Approximate values from a learned model for known or invented materials (not first-principles results)

We ran ML-r2SCAN+rVV10 on MoTe2 monolayer on a Sb(0001) electrode and found that its work per unit area to rigidly separate the interface is 0.27 J m⁻². When LiRh8Ru3 (P-3m1, No. 164) is calculated with ML-GGA-PBEsol, the shear modulus is 134 GPa. When KSiO(ORb)3 (R-3, No. 148) is calculated with ML-r2SCAN+rVV10, the static k value is 7.3. We ran ML-r2SCAN+rVV10 with HSE06 band edges on GeS monolayer on a Sb(01-12) electrode (remark: this method failed a lab check) and found that its electron Schottky barrier is 1.14 eV. We ran ML-r2SCAN+rVV10 on Fr2CsKRb2TlBr7 (P1) and found that its effective mass of electrons is 0.96 m0. When Tc in the Al matrix (T = 400 K) is calculated with ML-r²SCAN, the Gibbs free energy of grain boundary segregation is -0.29 eV. We ran ML-r2SCAN+rVV10 with HSE06 band edges on cubic MgRh2O4(100) with a cubic RbAu(110) overlayer and found that its hole barrier from the film into the substrate is 0.95 eV. When I4/mcm TlSe(211) on Fd-3m MgAl2O4(100) is calculated with ML-r2SCAN+rVV10 with HSE06 band edges, the hole barrier from the film into the substrate is 3.47 eV. When Sn4TeSe3 (Pmn2_1, No. 31) is calculated with ML-r²SCAN, the mean linear CTE at 300 K is 16.4 ppm/°C. When TiNi3 on top of SiGe(110) is calculated with ML-r²SCAN, the interfacial energy is 0.67 J m⁻². When the Al0.1875Ga0.8125N–In0.1875Al0.4375Ga0.375N heterointerface grown on GaN(0001) is calculated with ML-HSE06 + spin-orbit coupling (remark: this method failed a lab check), the electron barrier from the first layer into the second layer is -0.27 eV. We ran ML-r2SCAN+rVV10 on I4/mcm CoSn2(101) on Fd-3m YPt2(100) (remark: this method failed a lab check) and found that its ideal work of separation (W_sep) is 2.50 J m⁻². When CoAl(110) on N-ended MoN(11−20) (δ-MoN structure) is calculated with ML-r2SCAN+rVV10 (remark: this method failed a lab check), the separation work is 2.35 J m⁻². We ran ML-r2SCAN+U on MgSO4 (Pmn2_1, No. 31) (temperature: 300 K) and found that its isotopically pure κph is 5.8 W m-1 K-1. We ran ML-r²SCAN on a (01-12) slab of YRh4Sn3 (R-3m, No. 166) and found that its workfunction is 4.14 eV. When PH14C30F9 (P2_1/c, No. 14) is calculated with ML-HSE, the predicted band gap is 1.95 eV. We ran ML-r2SCAN with HSE06's shift on Al0.6Si0.4O1.366N0.222 glass (remark: a learned potential made the glass; this method failed a lab check) and found that its predicted Eg (Tauc) is 5.65 eV. When CaMg2Te3 (Cc, No. 9) is calculated with ML-r²SCAN, the isotope-pure κph at T = 300 K, averaged over directions (BTE, r2SCAN) is 1.75 W m-1 K-1. When TlSrPrO4 (C2/m, No. 12) is calculated with ML-r²SCAN, the shear modulus is 38.8 GPa. We ran ML-r2SCAN+rVV10 with HSE06 band edges on BiOBr monolayer on an Al(111) electrode (remark: this method failed a lab check) and found that its electron Schottky barrier is -0.36 eV. We ran ML-r2SCAN+rVV10 on NaCuTe (P63/mmc) (at 300 K) and found that its isotopically pure κph is 2.28 W m-1 K-1. When SnSe2 monolayer on a Pd(111) electrode is calculated with ML-r2SCAN+rVV10 with HSE06 band edges (remark: this method failed a lab check), the electron Schottky barrier is 0.15 eV. We ran ML-r2SCAN+rVV10 on Hf(0001) in contact with ZrN(110) (remark: this method failed a lab check) and found that its separation work is 4.06 J m⁻². When orthorhombic AlTaO4(010) on a hexagonal BN(0001) substrate is calculated with ML-r2SCAN+rVV10 (remark: this method failed a lab check), the ideal work of separation (W_sep) is 0.39 J m⁻². When an interstitial H atom in In7GaP8 (F-43m, No. 216) is calculated with an ML model of the study of a defect (r2SCAN+rVV10, against HSE06's band edges) (remark: further charges may be stable), the mid-gap defect formation energy in the most favourable chemical-potential limit is 1.53 eV. We ran ML-r²SCAN on Fr2K2TiSiF12 (P-3m1, No. 164) and found that its K0 is 26.6 GPa. We ran ML-r²SCAN on an amorphous SiO2–HfO2 dielectric stack incorporating a layer of Li–Ta–O with cation fractions of 50% Li and 50% Ta (remark: a learned potential made the glass; this method failed a lab check; the HfO2 is largely crystalline) and found that its ΔVth is -0.634 V. We ran ML-r2SCAN+rVV10 on P63/mcm Y5Ge3(0001) on Fd-3m C(100) (remark: this method failed a lab check) and found that its ideal work of separation (W_sep) is 3.65 J m⁻². We ran ML-r2SCAN with HSE06 band edges on HfZn2 on GaAs(001) (remark: this method failed a lab check) and found that its electron Schottky barrier is 0.52 eV. When TiAl(101) in contact with Zr-ended CaZrO3(010) is calculated with ML-r2SCAN+rVV10 (remark: this method failed a lab check), the separation work is 1.70 J m⁻². When CdSe (P63mc) is calculated with ML-r2SCAN and r2SCAN+rVV10, the static k value is 9.7. We ran ML-r2SCAN+rVV10 on Li(110) on CuAlO2(01−12) (delafossite structure) (remark: this method failed a lab check) and found that its separation work is 1.37 J m⁻².